Estimated by a model fitted to DFT

Crystal  Symmetry  System  Theory  Result
SiC  P63mc  Ta on interstitial sites in the +2 charge state, 4H  ML-r2SCAN  long-range migration barrier 2.46 eV
YOF  -  Ti atom at an interstitial site in charge state +1, rhombohedral  ML-estimated r2SCAN  long-range migration barrier 1.45 eV
WS2  -  mobile interstitial Ga with charge +1, bulk 2H  ML-predicted HSE06  long-range migration barrier 1.28 eV
Ga2O3  C2/m  P on O moving with a neighbouring V_O carrying total charge -1, β-phase  ML-r2SCAN  kinetic barrier to long-range diffusion 3.75 eV